These calculated values have been blurred a little, so none is exact

## diamond, complex of P substituting for C and P in place of one C atom
approximate HSE06 results
binding energy of the pair in charge state +2: -2.48 eV

## Si-I, Pt at a Si site beside C replacing a Si atom
approximate HSE06 results
0/-1 level relative to the VBM: 1.21 eV

## MgO in Fm-3m, Li on Mg's site next to Ti on Mg's site
approximate HSE06 results
0/-1 thermodynamic level (from VBM): 5.86 eV

## ZnO in P63mc, Pd(i) in charge state 0, wurtzite
approximate r2SCAN results
rate-limiting migration barrier (in all three dimensions): 0.87 eV

## monoclinic HfO2, N at an O site paired with a missing O atom
approximate HSE06 results
-1/-2 level relative to the VBM: 5.86 eV

## hexagonal La2O3, aluminum at a lanthanum site
approximate HSE06 results
E(0/-1) − E_VBM: 4.75 eV

## GaN, interstitial In in the +3 charge state, wurtzite
approximate HSE06 results
remark: In r2SCAN a form with the displaced host atom further from the guest, or the host further rearranged, lies up to 0.3 eV below the lowest compact form
migration barrier (within the (0 0 1) plane): 0.85 eV

## hafnon (HfSiO4), V_Hf vacancy next to an oxygen vacancy
approximate HSE06 results
fixed-charge binding energy for v_Hf(-2) + v_O(+2) → v_Hf–v_O(0): 3.25 eV

## theta-Al2O3, nearest-neighbor pair of a vacant O site and F at an O site
approximate HSE06 results
ε(0/-1) − E_V: 5.61 eV

## GeO2 in P42/mnm, -5 state of Y_Ge + V_Ge complex, rutile
approximate HSE06 results
remark: The guest and the vacancy have formal charges of one sign, so they may repel, and be kept together only by the definition
migration barrier (within the (1 1 0) plane): 2.18 eV

## β-Ga2O3, Fe substituting for Ga next to Li on the Ga sublattice
approximate HSE06 results
binding energy for all-neutral constituents: 0.67 eV

## HfZrO4 in Pc, nearest-neighbor pair of Al at a Zr site and an Al_Hf substitution, an ordered alloy
approximate HSE06 results
remark: the host may rearrange around Al_Hf–Al_Zr(0)
0/-2 thermodynamic level (from VBM): 1.55 eV

## ZnTe, Hf on interstitial sites, q = +2, zinc-blende
approximate HSE06 results
migration barrier (in all three dimensions): 0.71 eV

## anatase TiO2, nearest-neighbor pair of yttrium substituting for titanium and substitutional niobium on the titanium sublattice
approximate HSE06 results
thermodynamic charge transition level (+1/0) from the valence band: 0.96 eV

## bulk 2H-WS2, complex of Cl in place of one S atom and a V_S vacancy
approximate HSE06 results
binding energy (attraction positive) for Cl_S(+1) + v_S(-1) → Cl_S–v_S(0): 0.29 eV

## Nb in Im-3m, chromium migration by the vacancy mechanism, bcc, on Nb's site, paired with a vacancy of Nb
approximate r2SCAN results
activation energy for migration (in all three dimensions): 0.29 eV